Compound & Space group & Theory & Stiffness coefficient c11 [GPa] \\
\hline
ScZrCu₂Ge₂ & P3m1 & ML-r²SCAN & 243 \\
Ni3TiSb2(PO4)6 & R3 & ML-r2SCAN+U & 166 \\
Y₄Pd₃Cd & P4/mmm & ML-r²SCAN & 128 \\
Ba₃ScRhO₆ & R-3c & ML-r²SCAN & 185 \\
Na2Cr2O7·2H2O & P21 & ML-r²SCAN & 45 \\
GeV₂O₇ & Pa-3 & ML-r²SCAN & 127 \\
Mg₉In₂Al & P4/mmm & ML-r²SCAN & 77 \\
Pt₅BiAs & P4/mmm & ML-r²SCAN & 216 \\
SrZn₂F₆ & C2/m & ML-r²SCAN & 97 \\
Cd₁₁Fe₂Se₁₂S & Cc & ML-r2SCAN+rVV10 and r2SCAN & 71 \\
Zn₂MnSb₃S₈ & R-3m & ML-r²SCAN & 104 \\
ScZr3Ge2C2 & P3m1 & ML-r²SCAN & 254 \\
Sr₁₁Pd₂Si₁₀ & C2/m & ML-r²SCAN & 86 \\
Sm₂NiRh & P2₁/m & ML-r²SCAN & 117 \\
SrTa₂N₄ & Cc & ML-r²SCAN & 96 \\
BaYbMgSb₂ & Cmc2₁ & ML-r2SCAN+rVV10 & 82 \\
CrPd7Cu4 & C2/m & ML-r²SCAN & 243 \\
Mg₃Ti₂ZrN₆ & P-1 & ML-r²SCAN & 435 \\
potassium manganate(VII) (KMnO₄) & P2₁/c & ML-r²SCAN & 34 \\
YIrZn₂ & P6₃/mmc & ML-r²SCAN & 164 \\
TiRh₄Au & F-43m & ML-r²SCAN & 333 \\
MnLa₂Mo₃O₁₂ & P-1 & ML-r2SCAN+U & 185 \\
CaIn2Co2 & P4/nmm & ML-r²SCAN & 95 \\
Y₅AuSe₄ & Pmmm & ML-r²SCAN & 131 \\